Output of a DFT surrogate for possibly hypothetical materials:

Calculations on the Ga$_{0.25}$Al$_{0.75}$As/In$_{0.0625}$Al$_{0.9375}$As$_{0.375}$P$_{0.625}$ interface, (110) orientation, at the in-plane lattice constant of GaAs with ML-HSE06 + spin-orbit coupling (remark: this method failed a lab check) yield an electron barrier from the first layer into the second of -0.3 eV.

Calculations on the GaSb$_{0.125}$As$_{0.875}$/InP interface, (001) orientation, at the in-plane lattice constant of GaAs with ML-HSE06 + spin-orbit coupling (remark: this method failed a lab check) yield an electron barrier from the first layer into the second of -0.1 eV.

With ML-HSE06 + spin-orbit coupling, we obtain for the Ga$_{0.75}$In$_{0.25}$N/In$_{0.125}$Al$_{0.5625}$Ga$_{0.3125}$N interface, (10−10) orientation, at the in-plane lattice constant of Al$_{0.0625}$Ga$_{0.9375}$N (remark: this method failed a lab check) an electron barrier from the first layer into the second of 0.8 eV.

Calculations on the Sn$_{0.125}$Ge$_{0.875}$/Ga$_{0.8125}$In$_{0.1875}$As interface, (001) orientation, at the in-plane lattice constant of Ge with ML-HSE06 + spin-orbit coupling (remark: this method failed a lab check) yield an electron barrier from the first layer into the second of -0.1 eV.

With ML-HSE06 + spin-orbit coupling, we obtain for the Zn$_{0.625}$Mg$_{0.375}$O/Ga$_{0.75}$In$_{0.25}$N interface, (10−10) orientation, at the in-plane lattice constant of In$_{0.3125}$Al$_{0.6875}$N (remark: this method failed a lab check) an electron barrier from the first layer into the second of -0.7 eV.

With ML-HSE06 + spin-orbit coupling, we obtain for In0.75Al0.25As/Hg0.6875Cd0.3125Se on InP(001) (remark: this method failed a lab check) an electron barrier from the first layer into the second of -0.8 eV.

Calculations on the Al$_{0.8125}$In$_{0.1875}$Sb/Ga$_{0.125}$Al$_{0.875}$Sb interface, (110) orientation, at the in-plane lattice constant of InP$_{0.5}$Sb$_{0.5}$ with ML-HSE06 + spin-orbit coupling (remark: this method failed a lab check) yield an electron barrier from the first layer into the second of 0.0 eV.

Calculations on the In$_{0.6875}$Al$_{0.1875}$Ga$_{0.125}$As/MgTe$_{0.3125}$Se$_{0.6875}$ interface, (001) orientation, at the in-plane lattice constant of AlP with ML-HSE06 + spin-orbit coupling (remark: this method failed a lab check) yield an electron barrier from the first layer into the second of 0.3 eV.